A fitted model's guesses:

Task: estimate the ML-r2SCAN result for Ca$_5$In$_4$V (space group P4/mmm, #123).
Answer: hyperbolic bandwidth 0.000 eV

Task: estimate the ML-r2SCAN result for LaNb$_2$Mg (space group Immm, #71).
Answer: hyperbolic bandwidth 0.000 eV